These calculated values have been blurred a little, so none is exact

{"compound": "ferroelectric orthorhombic HfO2", "system": "Lu incorporated on the Hf sublattice (Lu_Hf)", "method": "approximate HSE06", "remark": "the host may rearrange around Lu_Hf(+1)", "(0/+1) charge transition level above the VBM [eV]": 0.33}